Estimated by a model fitted to DFT

formula, functional, remark, ideal work of separation [J/m2]
C15 LuIr2(111)/orthorhombic CuTe(001) stack, ML-predicted r²SCAN+rVV10, -, 1.7
P6/mmm TiB2(10-11) on Fm-3m Ag(111), ML-predicted r²SCAN+rVV10, -, 2.2
cubic Ti2C(100)/cubic GaSb(100) stack, ML-predicted r²SCAN+rVV10, this method failed a lab check: work of separation, 2.1
C15 YRh2(111)/trigonal CaZn2P2(0001) stack, ML-predicted r²SCAN+rVV10, this method failed a lab check: work of separation, 2.4